compound; space group; system; method; remark; result
CsAlSbF; P4/nmm; at 300 K; ML-r2SCAN+rVV10; -; lattice thermal conductivity without isotope scattering 3.2 W m-1 K-1
Mg₂InCu₂SbS₆; P1; at 300 K; ML-r2SCAN meta-GGA; -; lattice thermal conductivity without isotope scattering 1.9 W m-1 K-1
ScGaTeO6; P42nm; -; ML-r2SCAN+U; -; m_h* 1.8 mₑ
amorphous Fe68Nb32 oxide; -; -; ML-r2SCAN+rVV10; a learned potential made the glass; ΔE_form -2.4 eV per atom
glassy silver-tungsten-tellurium (41 at.% Ag, 38 at.% W and 21 at.% Te); -; -; ML-r2SCAN+rVV10; a learned potential made the glass; mass density ρ_m 11.4 g/cm3
GdTe₃W₃ClO₁₆; P-1; -; ML-r2SCAN and r2SCAN+rVV10; -; static dielectric constant κ 20
amorphous LaGeSbSe (atomic ratio La:Ge:Sb:Se = 7:7:46:40); -; -; ML-r2SCAN+rVV10; a learned potential made the glass; elastic modulus 27 GPa
F-43m AlAs(110) on Cmcm CaPtO3(010); -; -; ML-r2SCAN+rVV10 with HSE06 band edges; -; valence-band offset (film minus the substrate) 1.0 eV
NiNb₂ (0001) surface; P-3m1; -; ML-r2SCAN meta-GGA; -; surface energy γ 2.3 J/m²
CuZn(110) deposited on AlN(11−20); -; -; ML-r2SCAN+rVV10; this method failed a lab check; separation work 1.6 J/m²
La2Ti2O7; P21/c; La migration by the vacancy mechanism, charge: 3, path: the easiest; ML-HSE06 on a learned potential's paths; -; migration barrier E_m 1.9 eV
AgCr₆Mo; Cmmm; -; ML-r2SCAN meta-GGA; -; shear modulus G 83 GPa
Zn₄O(AsO₄)₂; P2₁/c; Si incorporated on the As sublattice (SiAs); ML-r2SCAN with HSE06 band edges; further charges may be stable; acceptor level (−1/0) above E_v 1.1 eV
amorphous Ta72Sr28 oxide; -; -; ML-r2SCAN+rVV10; a learned potential made the glass; ΔE_form -3.2 eV per atom
amorphous Si67Zr33 at 2.130 g/cm³; -; -; ML-r2SCAN+rVV10; a learned potential made the glass; ΔE_form -0.2 eV per atom
Sn₃(PO₄)P; P3; -; ML-r2SCAN meta-GGA; -; shear modulus G 13 GPa
InAlAs (In content 75%)/GaAsP (P content 18.75%) heterojunction, pseudomorphic on Ge(110); -; -; ML-HSE06 + spin-orbit coupling; this method failed a lab check; conduction-band offset (second layer minus the first layer) 0.3 eV
RbK₂BiCl₆ (12-32) surface; R3; -; ML-r2SCAN+rVV10; -; IP 6.3 eV
monolayer GaS on Sn(100); -; -; ML-r2SCAN+rVV10 with HSE06 band edges; this method failed a lab check; E_c − E_F at the interface 0.7 eV
SrCu4Te3; Cmcm; (114) surface, from the bulk band edges; ML-r2SCAN meta-GGA; -; IP 4.0 eV
Cu₂B₂SeS₃; C2; O incorporated on the S sublattice (OS); ML-HSE06 hybrid DFT; further charges may be stable; donor level (0/+1) above E_v 0.0 eV
chalcopyrite CuBS₂ (001) surface; -; -; ML-r2SCAN meta-GGA; -; surface energy γ 0.7 J/m²
YScAu₄Hf₂; R-3m; -; ML-r2SCAN meta-GGA; -; plasma energy 3.9 eV
Sr₅Ge₃; I4/mcm; -; ML-r2SCAN meta-GGA; -; shear modulus G 23 GPa